Machine-learning estimates, not calculations

Cmce Ga(111) on P63/mcm Mn5Ge3(10-10) was studied in estimated r2SCAN+rVV10, where its work of separation equals 1.99 J m⁻².
P42/mnm RuO2(110) on Fm-3m VN(100) was studied in estimated r2SCAN+rVV10, where its work of separation equals 2.16 J m⁻².
Within estimated r2SCAN+rVV10, LaMg3(111) [Fm-3m] with a Ru(0001) [P6_3/mmc] overlayer is found to have a work of separation of 3.31 J m⁻².
In2O3(100) [Ia-3] with a LaN(100) [Fm-3m] overlayer was studied in estimated r2SCAN+rVV10, where its work of separation equals 2.05 J m⁻².
I4/mmm VNi3(112) on P63mc AlN(10-10) was studied in estimated r2SCAN+rVV10 (remark: this method failed a lab check: work of separation), where its work of separation equals 3.17 J m⁻².
Within estimated r2SCAN+rVV10, BiOBr(001) [P4/nmm] with a Ta5B6(010) [Cmmm] overlayer (remark: this method failed a lab check: work of separation) is found to have a work of separation of 0.34 J m⁻².
FePd(001) [P4/mmm] with a LaZn(111) [Pm-3m] overlayer was studied in estimated r2SCAN+rVV10, where its work of separation equals 2.98 J m⁻².
Within estimated r2SCAN+rVV10, MgPSe3(0001) [R-3] with an Au(111) [Fm-3m] overlayer (remark: this method failed a lab check: work of separation) is found to have a work of separation of 0.5 J m⁻².
Ni2B(110) [I4/mcm] with a W(100) [Pm-3n] overlayer was studied in estimated r2SCAN+rVV10, where its work of separation equals 5.53 J m⁻².
V2GaC(0001) [P6_3/mmc] with a Co2Al9(001) [P2_1/c] overlayer was studied in estimated r2SCAN+rVV10, where its work of separation equals 4.34 J m⁻².
R32 Ni3S2(10-11) on F-43m GaP(100) was studied in estimated r2SCAN+rVV10 (remark: this method failed a lab check: work of separation), where its work of separation equals 1.33 J m⁻².
Within estimated r2SCAN+rVV10, Ir(100) [Fm-3m] with a Ti2GaN(0001) [P6_3/mmc] overlayer is found to have a work of separation of 6.98 J m⁻².
As2Te3(100) [C2/m] with a MgGeO3(11-1) [C2/c] overlayer was studied in estimated r2SCAN+rVV10, where its work of separation equals 0.3 J m⁻².
Within estimated r2SCAN+rVV10, P-3m1 Nd2O3(01-11) on R-3 ZnPtF6(01-12) is found to have a work of separation of 1.46 J m⁻².
Within estimated r2SCAN+rVV10, C(111) [Fd-3m] with a Cr3C(010) [Pnma] overlayer (remark: this method failed a lab check: work of separation) is found to have a work of separation of 6.88 J m⁻².
Within estimated r2SCAN+rVV10, Cmcm ScGe(111) on I41/amd Mo2N(001) is found to have a work of separation of 2.75 J m⁻².